Neither calculated nor measured, every value below is a machine-learned model's estimate of what the named method would find. Some random noise has been added.

Density functional theory with surrogate DFT-r2SCAN puts the impurity-modified work of separation for V-terminated A15-structured V3Si(111) covered first with Zr at a coverage of 0.43 ML and then with Zn(0001) (remark: not checked against measurements) at 2.8 J/m².
We consider W(110) on N-terminated TaN(11-21) (ε-TaN type) with 9.3e14 atoms/cm² of Cr where the two meet (remark: this method has passed no lab check, and failed one on pairs that react), for which the surrogate r2SCAN+rVV10 interfacial work of separation is about 4.9 J/m².
When an interface holding 3/4 ML of C between W(110) and Fe2P-structured Pd2Si(0001) (remark: this method has passed no lab check, and failed one on pairs that react) is treated with surrogate r2SCAN+rVV10, the work of separation is about 2.3 J/m².
Q: What is the surrogate r2SCAN+rVV10 relaxed separation work for the RuAl(110)/ζ-Fe2N-structured W2C(101) stack with 11.8 atoms of F per square nanometre between the layers (remark: this method has passed no lab check, and failed one on pairs that react)? A: 0.84 J/m².
With surrogate r2SCAN+rVV10, the relaxed work of adhesion for Cd(0001) on V-terminated cubic perovskite-structured SrVO3(001) with 1.2e15 Cl atoms per square centimetre where the two meet (remark: this method has passed no lab check, and failed one on pairs that react) is 1.2 J/m².
The surrogate DFT-r2SCAN prediction for the relaxed separation energy per unit area of wolframite-structured InTaO4(010) coated with Ag(111), with 1.1e15 atoms/cm² of S at the boundary (remark: not checked against measurements) is 0.0 J/m².
The surrogate DFT-r2SCAN prediction for the work of separation (relaxed, with the impurity staying on whichever surface gives the lower energy) of Sn(100) deposited over an amount of Mn equivalent to 0.58 ML on FeB-structured HfSi(210) (remark: not checked against measurements) is 2.5 J/m².
The surrogate DFT-r2SCAN result for the impurity-modified work of separation of the Cu(111)/Zr-terminated aluminium diboride-structured ZrB2(0001) boundary decorated with Cl at a dose of 1.3e15 cm^-2 (remark: not checked against measurements) is 0.2 J/m².
[surrogate r2SCAN+rVV10] The work of adhesion (energy per area to part the interface into relaxed surfaces, leaving the impurity where the energy is lower) for Pd(111)/delafossite-structured PdCoO2(01-12) with 0.81 ML of Mg between film and substrate (remark: this method has passed no lab check, and failed one on pairs that react) is 3.11 J/m².
Our surrogate DFT-r2SCAN estimate of the relaxed film-substrate work of separation for Au(001) on V-terminated aluminium diboride-structured VB2(0001) with Zr at a coverage of 0.45 ML where the two meet (remark: not checked against measurements) is 3.7 J/m².
The short answer is that the surrogate r2SCAN+rVV10 relaxed work of separation (impurity left on the energetically preferred surface) for B-terminated aluminium diboride-structured HfB2(0001) coated with Bi(0001), with H at an areal density of 10.9 nm^-2 at the boundary (remark: this method has passed no lab check, and failed one on pairs that react) is about 0.68 J/m².
In the case of the interface between Pd(001) and rutile-structured RuO2(100) containing Zr at 4.8 atoms per nm² (remark: this method has passed no lab check, and failed one on pairs that react), the relaxed interfacial work of separation from surrogate r2SCAN+rVV10 is 2.0 J/m².
For the interfacial work of separation (both surfaces relaxed, impurity retained by the one that binds it more strongly) for NiAl(110) on TiO2-terminated cubic perovskite-structured SrTiO3(001) with an amount of H equivalent to 0.12 ML where the two meet (remark: not checked against measurements), the surrogate DFT-r2SCAN value is 0.9 J/m².
In the case of the Ag(111)/TaN-terminated ε-Fe2N-structured Ta2N(11-21) boundary decorated with H at a dose of 5.9e14 cm^-2 (remark: this method has passed no lab check, and failed one on pairs that react), the relaxed interfacial work of separation from surrogate r2SCAN+rVV10 is 1.9 J/m².
